Al$_{2}$BiP (aluminum bismuth phosphide) in I$\bar{4}$2d by ML-DFT-r2SCAN → orientation-averaged linear expansion coefficient α(300 K) 5.2 ×10⁻⁶ K⁻¹
MgGa$_{2}$SnO$_{6}$ (magnesium gallium tin oxide) in P$\bar{1}$ by ML-r2SCAN, quasi-harmonic to first order → r2SCAN-calculated average linear thermal expansivity at T = 300 K 6.0 ×10⁻⁶ K⁻¹